Neural-network predictions for possibly hypothetical materials (not first-principles results)

We ran ML-HSE06 with spin–orbit coupling on In0.875Al0.125As0.8125Sb0.1875/In0.3125Al0.5Ga0.1875Sb on InP(001) (remark: this method failed a lab check) and found that its valence-band offset (In0.875Al0.125As0.8125Sb0.1875 minus In0.3125Al0.5Ga0.1875Sb) is -0.5 eV.
We ran ML-DFT-r2SCAN on Ti6Zn5In (space group Cmmm) and found that its E_form is -0.2 eV per atom.
We ran ML-r2SCAN+rVV10 on Au(111) bonded to CoSi(001) (remark: this method failed a lab check) and found that its work of separation is 2.5 J m-2.
We ran ML-DFT-r2SCAN on ScLaNiN (space group P4/nmm) and found that its predicted VBM–CBM gap is 0.0 eV.